ML-r²SCAN with HSE06's shift gives a-TiO₂-La₂O₃-B₂O₃ (molar ratio 79.5:18.7:1.8) (remark: a learned potential made the glass; this method failed a lab check) a predicted E_g (Tauc) of 4.29 eV.
ML-r²SCAN predicts that the (11-20) facet of Mg₂Cd₂SeS₃ (space group R3m) has a surface energy per unit area of 0.49 J m⁻².
ML-r²SCAN predicts that NiTc on a-ZrO₂, with 2 interfacial O atoms per nm² (remark: a learned potential made the glass) has an unrelaxed work of separation of 2.64 J m⁻².
ML-r²SCAN predicts that the Tl–Se antisite pair in Tl₂Se (space group P6₃/mmc) (charge: 0) has an energy required to interchange two atoms on nearby lattice sites of 1.85 eV.
ML-r²SCAN+rVV10 with HSE06 band edges predicts that tetragonal MoSi₂ (101) on top of trigonal HfS₂ (0001) (remark: this method failed a lab check) has an electron Schottky barrier of 0.25 eV.
ML-r²SCAN+rVV10 predicts that I4/mmm WSi2(110) on P-3m1 HfS2(0001) (remark: this method failed a lab check) has a work of separation per unit area of 0.73 J m⁻².
ML-r²SCAN+rVV10 gives In₃PTe₂Se (space group Pmn2₁) an electron effective mass m* of 0.117 m0.
ML-r²SCAN+rVV10 gives a neutral Se vacancy in KNdTeSe (space group R3m) (Se-rich) a formation energy E_f of 4.98 eV.
ML-HSE06 predicts that Na₃Sc(PO₄)₂ (space group C2/m) has a ΔH_f of -2.65 eV per atom.
ML-r²SCAN, quasi-harmonic to first order predicts that SrTiO2(TeO3) (space group P-1) has an average linear CTE at 300 K (r2SCAN) of 10.9 ppm/°C.
ML-r²SCAN+rVV10 predicts that the (0001) facet of Ba₄MgTe₅ (space group R-3m) (from the bulk band edges) has an ionisation energy of 5.03 eV.
an ML model of a learned potential gives a-Te₆₅Se₁₆Ge₁₁Sb₈ a mass density of 5.40 g/cc.
ML-r²SCAN gives the (101) facet of Na₂AlF₅ (space group P4/mmm) (from the bulk band edges) an ionisation energy of 8.59 eV.
ML-r²SCAN+rVV10 with HSE06 band edges predicts that Immm RbO(001) on P63mc InN(10-10), fit 2 has a valence band discontinuity ΔE_v (positive if higher in RbO) of 0.58 eV.
ML-HSE06 + SOC predicts that Al0.5Ga0.5As0.75Sb0.25/In0.5Ga0.5As0.0625P0.9375 on GaAs(001) (remark: this method failed a lab check) has a conduction band discontinuity ΔE_c (positive if higher in In₀.₅Ga₀.₅As₀.₀₆₂₅P₀.₉₃₇₅) of -0.19 eV.
ML-r²SCAN predicts that the (105) facet of BaNb₂As₂O₉ (space group I4/mmm) has an ionisation energy of 6.40 eV.
ML-r²SCAN+rVV10 with HSE06 band edges predicts that the Bi (0001)/YAlO₃ (100) interface has an electron Schottky barrier of 3.62 eV.
ML-r²SCAN+rVV10 predicts that a hexagonal BeO (0001)B/tetragonal TeO₂ (100) stack (remark: this method failed a lab check) has a work of separation per unit area of 1.03 J m⁻².
ML-r²SCAN gives crystalline Hf3BeC4 on amorphous ZrO2 (remark: a learned potential made the glass; this method failed a lab check) an effective work function of 3.86 eV.
ML-r²SCAN+rVV10 with HSE06 band edges gives monoclinic ZrSe₃ (001)/tetragonal TmOI (001) (remark: 4f levels left out) a valence band discontinuity ΔE_v (positive if higher in ZrSe₃) of 0.85 eV.
ML-HSE06 predicts that TaAg3TeAs2S6 (space group P-1) has a predicted band gap E_g of 1.58 eV.
ML-r²SCAN predicts that amorphous Co35P43Mo16Nb6 (remark: a learned potential made the glass) has a mass density of 7.13 g/cc.
an ML model of the study of adsorption in HSE06 (starting from r²SCAN+rVV10's structures) gives the (101) facet of InBi₃ (space group I-42d) an oxygen adsorption energy calculated with the HSE06 hybrid functional of 1.04 eV.
ML-r²SCAN with HSE06 band edges gives interstitial Cl (Clᵢ) in CaBi₂O₄ (space group C2/c) (optimal growth conditions for forming the defect) (remark: further charges may be stable) a formation energy ΔE_f with the Fermi level at the center of the bandgap of 2.00 eV.
ML-r²SCAN+rVV10 predicts that a neutral Se vacancy in Ba2AgPSe (space group P63/mmc) (Se-rich) has a formation energy E_f of 5.00 eV.
ML-r²SCAN+rVV10 predicts that the (010) facet of Zn₃WO₆ (space group Pbca) has an ionisation energy of 6.87 eV.
ML-r²SCAN+rVV10 with HSE06 band edges gives orthorhombic Ag₃PS₄ (010)/rhombohedral RbPrSe₂ (10-14) (remark: 4f levels left out) a valence band discontinuity ΔE_v (positive if higher in Ag₃PS₄) of -0.27 eV.
ML-r²SCAN predicts that Al₂TiO₅ (space group Amm2) has a valence-band hole effective mass of 1.76 m0.
ML-optB86b-vdW predicts that Y₄AsP₂S (space group P2/m) has a predicted band gap E_g of 0.00 eV.
ML-HSE06 predicts that Sr₄Pd₂Se₂F₂₁ (space group Pnma) has an ε_∞ of 2.51.
an ML model of a dielectric-dependent hybrid + SOC gives the junction between β-(Al₀.₁₂₅Ga₀.₈₇₅)₂O₃ and β-Al₀.₂₅In₀.₅Ga₁.₂₅O₃ on β-Ga₂O₃(001) (remark: this method failed a lab check) a conduction band discontinuity ΔE_c (positive if higher in β-Al₀.₂₅In₀.₅Ga₁.₂₅O₃) of -0.39 eV.
an ML model of a learned potential gives amorphous Si64Sr36 oxynitride with 22% N a mass density of 3.35 g/cc.